Neural-network predictions for materials that may not exist (not simulated directly):

When triclinic Sr₃MoO₆ (space group P1, No. 1) is calculated with ML-HSE06 hybrid DFT, the estimated band gap is 3.73 eV.